Surrogate-model predictions

Al2O3, W(Al) diffusing via V(Al) in charge state -2, θ-phase / surrogate HSE06 / energy barrier for diffusion (excluding formation): 2.98 eV
HfO2 [P21/c], substitutional Fe on the Hf sublattice diffusing with a Hf vacancy carrying total charge 0, monoclinic / ML-predicted r2SCAN / long-range migration barrier: 3 eV